Estimates for ideal, clean interfaces

At the ML-r2SCAN+rVV10 level, I4/mmm TaNi2(110) on R-3c InF3(10-11) (remark: this method failed a lab check: work of separation) shows a work of interfacial separation of 2.26 J/m2.